Learned estimates of DFT results for real and hypothetical materials (not first-principles results)

CaRu2O6 (space group P42/mnm); ML-r2SCAN; elastic constant (C33): 378 GPa
Cu₂IrZn (space group P4/mmm); ML-r2SCAN; elastic constant (C33): 239 GPa
Sr2CdAl2P4 (space group C2/m); ML-r2SCAN; elastic constant (C33): 97 GPa
C₆H₅ClN₂O₂ (space group P1̄); ML-r2SCAN+rVV10; elastic constant (C33): 31 GPa
Sc₂Pt₄SnSi₃ (space group P4̄m2); ML-r2SCAN; elastic constant (C33): 226 GPa
NdSr2CaPt (space group P4/n); ML-r2SCAN; elastic constant (C33): 52 GPa
Ag₂Al₂TeS₃ (space group C2); ML-r2SCAN; elastic constant (C33): 83 GPa
Pd₃Ru₃AlGe₂ (space group P6̄2m); ML-r2SCAN; elastic constant (C33): 258 GPa
LuLa(AsO₄)₂ (space group I4̄m2); ML-r2SCAN; elastic constant (C33): 318 GPa
Pt₄InSn₂W (space group I4/mmm); ML-r2SCAN; elastic constant (C33): 237 GPa
K2Ga15As2 (space group R-3m); ML-r2SCAN; elastic constant (C33): 87 GPa
Sn5In3 (space group Cmmm); ML-r2SCAN; elastic constant (C33): 60 GPa